Estimates for ideal, clean interfaces

estimated r2SCAN+rVV10 run on NaYS2 (0001) covered by MoSe2 (0001) finished: work of separation = 0.3 J/m²
estimated r2SCAN+rVV10 run on FeAl3Si2 (001) covered by YPt3 (110) finished: work of separation = 5 J/m²